Machine-learning estimates, not calculations

m-ZrO2, Be_Zr–Ba_Zr pair / ML-predicted DFT-HSE06 / binding energy (positive if they attract) (between neutral defects) 2.4 eV
CuAu-I ordered In0.5Ga0.5As, Ti_In–Al_Ga pair, ordered mixed crystal / surrogate DFT-HSE06 / binding energy (positive if they attract) (between neutral defects) -0.04 eV
AlN, Sr_Al–C_N pair / ML-DFT-HSE06 / binding energy (positive if they attract) (C_N(0) + Sr_Al(0) → C_N–Sr_Al(0)) 1.25 eV
beta-Si3N4, Sn_Si–Lu_Si pair / estimated DFT-HSE06 / binding energy (positive if they attract) (Lu_Si(-1) + Sn_Si(-1) → Lu_Si–Sn_Si(-2)) -0.32 eV
corundum (Al2O3), Zr_Al–P_O pair / ML-predicted DFT-HSE06 / binding energy (positive if they attract) (Fermi level at the valence band's top) -1.56 eV
monoclinic HfO2, V_Hf–Re_Hf pair / ML-predicted DFT-HSE06 / binding energy (positive if they attract) (Re_Hf(+2) + v_Hf(0) → Re_Hf–v_Hf(+2)) 0.88 eV
beta-Ga2O3 (#12), P_O–Nb_Ga pair / surrogate DFT-HSE06 / binding energy (positive if they attract) (Fermi level at the host's own trapped hole's level) -2.32 eV
InGaZnO4 (#10), Cr_i–Sc_In pair, ordered mixed crystal / ML-DFT-HSE06 / binding energy (positive if they attract) (Sc_In(0) + Cr_i(+2) → Sc_In–Cr_i(+2)) 0.24 eV
sinoite (Si2N2O), Li_Si–F_O pair / ML-estimated DFT-HSE06 / binding energy (positive if they attract) (F_O(+1) + Li_Si(-1) → F_O–Li_Si(0)) 2.59 eV
diamond cubic Si (Fd-3m), C on Si's site next to Cl on Si's site / estimated DFT-HSE06 / binding energy (positive if they attract) (between neutral defects) 1.24 eV
ordered Hf0.5Zr0.5O2 (#7), Ge_Zr–Al_Hf pair, ordered mixed crystal / estimated DFT-HSE06 / binding energy (positive if they attract) (Fermi level at the conduction band's bottom) 0.08 eV
wurtzite GaN (P63mc), Hf on Ga's site next to O on N's site / estimated DFT-HSE06 / binding energy (positive if they attract) (Hf_Ga(+1) + O_N(+1) + 2 e⁻ → Hf_Ga–O_N(0)) -0.25 eV